## tetragonal Cu8Be15InTl8Te32 in P-4, tetragonal
ML-HSEsol results
energy of formation: -0.3 eV per atom

## Re3B/GaN(000-1) Schottky contact
ML-r²SCAN results
interface energy: 2.6 J/m²